Estimates from a network trained on simulations for materials that may not exist

ML-r²SCAN with HSE06 band edges predicts that an oxygen dopant on a phosphorus site (O$_{\mathrm{P}}$) in BeZnSi$_{2}$P$_{4}$ (I-4) (in the growth that favours it most) (remark: further charges may be stable) has an energy of defect formation with the Fermi level at the gap centre of 2.74 eV.

ML-r²SCAN+rVV10 with HSE06 band edges predicts that Zn (0001) on SrF$_{2}$ (111) has a barrier height Φ$_{Bn}$ of 3.39 eV.

ML-r2SCAN predicts that the (10-10) surface of Ni2Au (P-3m1) has a work function Φ of 4.88 eV.

ML-r²SCAN+rVV10 with HSE06 band edges predicts that Pt (001) on rutile-type GeO$_{2}$ (110) has a barrier height Φ$_{Bn}$ of 1.05 eV.

an ML model of a dielectric-dependent hybrid with spin–orbit coupling predicts that the PbZrO$_{3}$–Ca$_{0.5}$Pb$_{0.5}$HfO$_{3}$ heterointerface, (001) orientation, at the in-plane lattice constant of YInO$_{3}$ (remark: this method failed a lab check) has a conduction band discontinuity ΔE$_{c}$ (positive if higher in Ca$_{0.5}$Pb$_{0.5}$HfO$_{3}$) of 1.28 eV.

ML-r²SCAN+rVV10 with HSE06 band edges gives cubic BeS (110) on cubic MnS (100) a valence band discontinuity ΔE$_{v}$ (positive if higher in BeS) of -1.14 eV.

ML-r2SCAN gives IrPt$_{3}$Si$_{2}$ (Pmmm) an E$_{form}$ of -0.68 eV per atom.

ML-r²SCAN+rVV10 with HSE06 band edges gives cubic MgO (100) on tetragonal Cu$_{2}$ZnSnS$_{4}$ (100) a valence band discontinuity ΔE$_{v}$ (positive if higher in MgO) of -0.16 eV.

ML-HSE06 predicts that NaZnCrF6 (C2/m) has a predicted energy band gap of 5.64 eV.

ML-r2SCAN predicts that BeCdGe$_{2}$As$_{4}$ (I-4) has a directionally averaged lattice thermal conductivity κ$_{l}$ at 300 K for a monoisotopic composition (Peierls–Boltzmann equation, r2SCAN) of 14.4 W/(m·K).

ML-HSEsol gives K$_{8}$Al$_{3}$Ga$_{3}$O$_{13}$ (P1) a predicted energy band gap of 4.87 eV.

ML-r²SCAN+rVV10 predicts that amorphous Sc62Ta31Ba7 oxide (remark: a learned potential made the glass) has a formation energy of -3.52 eV per atom.

ML-r²SCAN with HSE06 band edges predicts that a germanium dopant on a phosphorus site (Ge$_{\mathrm{P}}$) in CdP$_{4}$ (cadmium tetraphosphide) (P2$_{1}$/c) (in the growth that favours it most) (remark: further charges may be stable) has an energy of defect formation with the Fermi level at the gap centre of 0.19 eV.

ML-r2SCAN predicts that MgZr$_{2}$Au$_{9}$ (P4/mmm) has an E$_{form}$ of -0.44 eV per atom.

ML-r2SCAN predicts that Ca5As3F (I4/mcm) has an ε$_{s}$ of 24.5.

ML-r²SCAN with HSE06's shift gives tin silicon indium oxide glass (Sn$_{0.38}$Si$_{0.38}$In$_{0.24}$O$_{1.88}$) (remark: a learned potential made the glass; this method failed a lab check) a predicted Tauc gap of 3.18 eV.

ML-r²SCAN+rVV10 predicts that cubic Ca (100)/cubic NiSi$_{2}$ (110) (remark: this method failed a lab check) has an ideal work of separation of 2.09 J/m^2.

ML-r²SCAN+rVV10 predicts that V (110) on BaO (110) (remark: this method failed a lab check) has an ideal work of separation of 2.06 J/m^2.

ML-r2SCAN predicts that Pd2SnNi2 (Cmmm) has a predicted energy band gap of 0.00 eV.

ML-r²SCAN and r²SCAN+rVV10 gives MgIn$_{2}$TeS$_{3}$ (P1) an electronic contribution to the dielectric constant of 5.73.

ML-r2SCAN gives HfNb$_{4}$VRu$_{10}$ (Cm) a shear modulus G of 105 GPa.

ML-r²SCAN+rVV10 gives CuSn$_{2}$Te$_{4}$ (P3m1) an intraband plasma frequency of 2.76 eV.

ML-r2SCAN gives the (11-22) surface of KSr2RuNb2O9 (P-3m1) a surface energy of 1.32 J/m^2.

ML-r2SCAN gives the Co$_{2}$Si–Si (111) interface, with interfacial Pd a specific interfacial energy of 0.17 J/m^2.

ML-r2SCAN predicts that MgZr$_{4}$Zn$_{3}$(101) surface (P4/mmm) has a work function Φ of 3.72 eV.

ML-r²SCAN+rVV10 predicts that C$_{12}$H$_{28}$N$_{6}$FeS$_{2}$ (P-1) has a CBM effective mass of 15.1 mₑ.

ML-r2SCAN gives Rh as a dilute alloying solute in In (indium) (Fd-3m) a solution energy relative to the elemental solute of -0.12 eV.

ML-r2SCAN gives a neutral rhenium vacancy defect (v$_{\mathrm{Re}}$) in Gd$_{3}$Mn$_{3}$CuRe$_{12}$Sb$_{6}$ (Pnnm) (Re-rich) a defect formation enthalpy ΔH$_{f}$ of 1.33 eV.

ML-r2SCAN predicts that Tb4PdSi3 (Pmm2) has a shear modulus G of 46.9 GPa.

ML-HSE06 gives YSc3O6 (Ia-3) a predicted energy band gap of 5.46 eV.

an ML model of a dielectric-dependent hybrid with spin–orbit coupling gives the PbZr$_{0.25}$Ti$_{0.75}$O$_{3}$–PbTiO$_{3}$ heterointerface, (001) orientation, at the in-plane lattice constant of SrTiO$_{3}$ (remark: this method failed a lab check) a conduction band discontinuity ΔE$_{c}$ (positive if higher in PbTiO$_{3}$) of 0.04 eV.

ML-r2SCAN gives GdY$_{3}$Lu$_{2}$H$_{6}$O$_{6}$ (P1) a shear modulus G of 71 GPa.